Estimates, from a fitted model

Columns: ML-estimated Young's modulus [GPa]; ML-estimated linear expansion coefficient [10⁻⁶/K]; ML-estimated volume modulus [gigapascals]; ML-estimated volume per atom [Å³/atom]
MgTiCo2Sb2 | 150 11.7 108 17.7
EuFe$_{2}$As$_{1.42}$N$_{0.58}$ | 110 15.6 57 16.7
Nb$_{2}$Sn$_{0.95}$In$_{0.05}$C | 210 8.6 178 15.6
hexagonal LaAl$_{0.29}$Ni$_{4.71}$ (space group P6/mmm, hexagonal) | 160 11.8 138 14.5
NdCrSi$_{2}$ | 160 12.0 104 17.9
Dy$_{3}$Nb$_{0.08}$Ta$_{0.92}$O$_{7}$ | 210 8.6 149 13.3
Gd$_{4.08}$CoMg$_{0.92}$ | 56 14.9 46.0 27
rhombohedral Br$_{6}$P (space group R$\bar{3}$m, rhombohedral) | 12 36.0 8.6 33
NdGa2Nb2 | 130 9.5 105 20
Ti0.67Mo0.33C | 490 7.5 271 10.2
Co0.34Au0.66 | 120 16.7 168 15.1
Co$_{0.728}$Rh$_{0.182}$V | 210 10.6 208 12.6
Cu$_{2}$P | 120 16.9 118 13.0
Ti$_{2}$V$_{2}$B$_{3}$N | 480 7.2 260 9.6
Zr$_{0.31}$Sc$_{0.69}$B$_{2}$ | 470 7.0 207 10.1
V$_{0.196}$Pd$_{0.804}$ | 200 12.2 186 14.4